Estimates, from a fitted model

# ML-estimated band gap [eV]; ML-estimated Debye characteristic temperature [kelvin]
Ba1 Ge1 S4 Zn1 3.55 254
rubidium silver telluride (RbAgTe) 1.40 159
Sb₁.₉₂Sc₀.₀₈S₃ 1.63 218
magnesium lithium molybdenum nitride (Mg₂.₈₅Li₀.₁₅MoN₄) 3.01 577
Ba1 I4 O12 Pt1 2.33 213
Rb2NbNaS4 3.04 180
Na1 Nb2 S10 Sb1 1.64 233
In₂FeS₃.₈Te₀.₂ 1.34 247
gadolinium scandium sulfide (Gd₁.₃₇Sc₀.₆₃S₃) 1.79 303
CsSn₀.₇₁Ge₀.₂₉Br₃ 1.90 136
magnesium bismuth sulfide (Mg₀.₀₄Bi₁.₉₆S₃) 1.25 194
vanadium europium iron oxide (V₂EuFeO₈) 2.28 401
Mg0.6Fe0.4Br2 3.56 179
cesium rubidium telluride (CsRb₅Te₃) 3.07 113
strontium indium phosphide (Sr₃In₂P₄) 1.36 280
BaNb2As2O11 3.37 383
ytterbium iron vanadium oxide (YbFe₂VO₆) 1.17 460
Rb0.5Cs1.5HfCl6 5.41 147
cadmium magnesium carbide (Cd₀.₅Mg₁.₅C) 1.37 527
Cl9 O2 Y5 4.28 258
K2Sm2Sb2Se9 1.40 182
Hf2 In12 K3 Nd3 S28 1.98 243
Sn0.0736Ge0.8464As 0.88 268
lead iron fluoride (PbFeF₄) 3.74 278
B1 Gd3 O10 Ti2 3.93 475
titanium thallium indium oxide (Ti₂TlInO₆) 3.15 360
Ag2 As1 Ge1 S4 (Pmn2₁, No. 31) 2.10 217
praseodymium neodymium aluminum sulfide (Pr₀.₀₂Nd₇.₉₈Al₂S₁₅) 2.62 295
KGe₀.₀₃Bi₀.₉₇S₂ 1.29 215
Ba6Pr4Ge6Cl6O21 4.81 316
CaCrTe2O6 2.75 340
Ga₀.₀₁Lu₁.₉₉NiMnO₆ 1.62 418